Estimated by a model fitted to DFT

crystal; symmetry; case; method; remark; result
4H-SiC; P63mc; fluorine substituting for silicon paired with gallium substituting for silicon; ML-predicted HSE06; -; defect-pair binding energy for F_Si(0) + Ga_Si(-1) → F_Si–Ga_Si(-1) 0.43 eV
monoclinic HfO2; -; Li_Hf-P_Hf complex; ML-predicted HSE06; shallow levels aren't counted; ε(0/-2) − E_V 1.62 eV
diamond cubic Si; Fd-3m; vanadium interstitial adjacent to the C interstitial; estimated HSE06; -; E_bind (neutral defects, energy released on pairing) 2.29 eV
beta-Ga2O3; -; 1NN complex of one Cu atom in an interstitial position with Ga at an interstitial site; surrogate HSE06; shallow levels aren't counted; thermodynamic charge transition level (+5/+4) from the valence band 1.17 eV